# Surrogate-model predictions for materials that may not exist (not simulated directly)

With ML-PBEsol+SOC, we obtain for Sc2Rh6P in Fm-3m a phonon-limited resistivity at 300 K of 19.7 μΩ cm.
Calculations on Ca5Pt2Sb in I4/mcm with ML-r²SCAN yield an energy of formation of -0.97 eV/atom.
Calculations on Bi2Te3 monolayer/RhTe2 with ML-r2SCAN+rVV10 yield a unrelaxed work of separation of 0.32 J/m².
Calculations on a Rh7Ga(211) slab in Im-3m with ML-r²SCAN yield a surface energy of 2.29 J/m2.
Calculations on GaSi3 in Cmce with ML-r²SCAN yield a bulk modulus of 83 GPa.
With ML-r²SCAN, we obtain for the Mo_Ge + Ge_Mo antisite pair in Mo21Ge2B6 in Fm-3m (charge: 0) an energy to exchange two nearby atoms of 1.25 eV.
With ML-r2SCAN+rVV10, we obtain for Ce(001) on YVO4(100) (zircon structure) (remark: this method failed a lab check) a work of separation of 1.63 J/m².
With ML-r²SCAN, we obtain for a neutral Ga-site vacancy (VGa) in CaAuGaAl in Cmc21 (Ga-rich regime) a defect formation energy of 1.67 eV.
Calculations on FeTi2TaO8 in C2/m with ML-r2SCAN+U yield an estimated band gap of 2.17 eV.
Calculations on C30H24Nb4As6Ni2O14 in P-1 with ML-r2SCAN+rVV10 yield a mean electron mass of 9.7 m_e.
With ML-r2SCAN+rVV10, we obtain for C13H14BClN4O4 in P-1 a mean electron mass of 7.7 m_e.
With ML-r2SCAN with hybrid band edges, we obtain for a-Sc0.8Si0.2O1.6 on a WSe2 monolayer substrate (remark: a learned potential made the glass; this method failed a lab check) an electron barrier of 1.97 eV.
With ML-HSE06, we obtain for NaTlSrSnO4 in I-4 an estimated band gap of 3.40 eV.
Calculations on Sr2PbO4 in I-42d with ML-r²SCAN yield a shear modulus of 29.3 GPa.
With ML-r²SCAN, we obtain for a CaIrPtGa2(103) slab in P4/nmm a surface energy of 1.27 J/m2.
Calculations on Ta6Zn7Ga2Sn2Pt in C2/m with ML-r²SCAN yield a shear modulus of 81 GPa.
Calculations on MgAl6SnAs8 in P-421m with ML-GW (G0W0@r2SCAN) yield an estimated band gap of 2.10 eV.
With ML-r2SCAN+rVV10 with HSE06 band edges, we obtain for the monoclinic BaTi2O5 (10-1)/cubic SrF2 (111) interface a valence offset (film less substrate) of 3.07 eV.
Calculations on Bi24WSb7Te48 in Cm with ML-r2SCAN+rVV10 yield an estimated band gap of 0.29 eV.
Calculations on the grossite CaAl4O7 (11-1)/cubic Si (110) interface, coincidence cell 2 with ML-r2SCAN+rVV10 with HSE06 band edges yield a valence offset (film less substrate) of -3.57 eV.
Calculations on Bi2Se3 monolayer/Cu (110) with ML-r2SCAN+rVV10 with HSE06 band edges (remark: this method failed a lab check) yield an electron barrier of -0.81 eV.
With ML-HSE06, we obtain for Cs3ScBi2 in Ibam an electronic permittivity of 6.39.
With ML-HSE06+SOC, we obtain for an In0.3125Ga0.6875As0.375Sb0.625/GaAsSb (Sb fraction 0.6875) heterostructure, strained to InP (001) (remark: this method failed a lab check) a hole barrier from the first layer into the second of 0.07 eV.
With ML-HSE06, we obtain for a TaVO4(110) slab in C2/m (from the bulk band edges) an ionization energy of 6.21 eV.
Calculations on amorphous As29S71 with ML-r2SCAN+D3 (remark: a learned potential made the glass) yield a formation energy of -0.01 eV/atom.
With an ML model of a dielectric-dependent hybrid+SOC, we obtain for a β-AlIn0.25Ga0.75O3/β-Al1.25In0.25Ga0.5O3 heterostructure, strained to β-Ga2O3 (010) (remark: this method failed a lab check) an electron barrier from the first layer into the second of 0.13 eV.
With ML-r2SCAN+U and HSE06, we obtain for MnAs3(PO4)6 in P1 a static permittivity of 7.1.
Calculations on Sr2RuO3F in P4/nmm with ML-r²SCAN yield an energy of formation of -2.56 eV/atom.
With ML-r²SCAN, we obtain for Co4PdPt4 in I4/mmm a bulk modulus of 223 GPa.
With ML-HSE06, we obtain for Cs2S3 in Cmc21 an energy of formation of -0.89 eV/atom.
With ML-r2SCAN+rVV10 with HSE06 band edges, we obtain for the orthorhombic Bi2TeO6 (010)/rhombohedral KTbS2 (10-11) interface (remark: 4f levels left out) a valence offset (film less substrate) of -1.27 eV.
With ML-r2SCAN+rVV10, we obtain for the L12-ordered CuAu3 (110)/rhombohedral Al2O3 (11-23) interface, coincidence cell 2 (remark: this method failed a lab check) a work of separation of 1.49 J/m².